amorphous Zn66Ge22In12 oxide / ML-r²SCAN+rVV10 (remark: a learned potential made the glass) / Young's modulus: 88 GPa
a-(TeO₂)₀.₇₇(SrO)₀.₂₃ / ML-r²SCAN+rVV10 (remark: a learned potential made the glass) / Young's modulus: 39.7 GPa
amorphous Ca₅₈Zr₂₅Zn₁₇ alloy / ML-r2SCAN meta-GGA (remark: a learned potential made the glass; the modulus is about 15% above a fully relaxed glass's) / Young's modulus: 24.9 GPa
amorphous Mo87Al13 oxide / ML-r²SCAN+rVV10 (remark: a learned potential made the glass) / Young's modulus: 42.1 GPa
a-B₃₇N₂₆Si₁₉H₁₈ (ρ = 2.636 g/cm³) / ML-r²SCAN+rVV10 (remark: a learned potential made the glass) / Young's modulus: 248 GPa
a-Si₅₄H₄₆ (ρ = 1.901 g/cm³) / ML-r²SCAN+rVV10 (remark: a learned potential made the glass) / Young's modulus: 57 GPa
a-(La₂O₃)₀.₃₂₁(HfO₂)₀.₄₁₄(Al₂O₃)₀.₁₀₇(TiO₂)₀.₁₅₇ / ML-r²SCAN+rVV10 (remark: a learned potential made the glass) / Young's modulus: 103 GPa
amorphous Co₇₂Hf₁₈Ni₁₀ alloy / ML-r2SCAN meta-GGA (remark: a learned potential made the glass; the modulus is about 15% above a fully relaxed glass's) / Young's modulus: 146 GPa